Estimates from a network trained on simulations for materials that may not exist (not first-principles results).

With ML-r2SCAN with HSE06's shift, we obtain for SiAlOxNy glass (Si:Al = 94:6, O:N = 7:93) (remark: a learned potential made the glass; this method failed a lab check) a predicted optical band gap (Tauc) of 4.61 eV. Calculations on C14H12CuBr6NiO2 (C2/c) with ML-r2SCAN+rVV10 yield a predicted band gap of 1.21 eV.